{"compound": "Au₄SnSb₃", "space_group": "Pm-3m, cubic", "system": "(1 1 0) facet", "method": "ML-r²SCAN", "surface energy [J/m2]": 0.51}